Estimates from a network trained on simulations for materials that may not exist (not simulated directly).

- P63/mmc V2AlC(0001) on Pm-3m Rb3AuO(110): ML-r²SCAN+rVV10 with HSE06 band edges (remark: this method failed a lab check) electron Schottky barrier 0.70 eV
- KIn2CuSe4 (Cmc21): ML-r²SCAN static ε$_r$ 11.9
- Cu14Hg3Si7Se24 (P1): ML-r²SCAN+rVV10 hole effective mass m$_p$* 1.06 m_e
- BiGaO$_3$ (R$\bar{3}$c, rhombohedral): ML-r²SCAN static ε$_r$ 80
- NaTlSe (Pnma, orthorhombic): ML-r²SCAN bulk modulus B 22.0 GPa
- glassy Sn$_7$Ge$_{17}$Se$_{21}$S$_{55}$ (at.%): ML-r²SCAN with HSE06's shift (remark: a learned potential made the glass; this method failed a lab check) estimated optical gap E$_{opt}$ from Tauc extrapolation 1.91 eV
- RaAl$_2$Si$_3$O$_{10}$ (P2$_1$/c, monoclinic), (11$\bar{3}$) surface plane, from the bulk band edges: ML-r²SCAN IP 7.79 eV
- manganese metal (Fm$\bar{3}$m, cubic), copper dissolved at low concentration: ML-r²SCAN enthalpy of dissolution of the solute from its elemental form 0.03 eV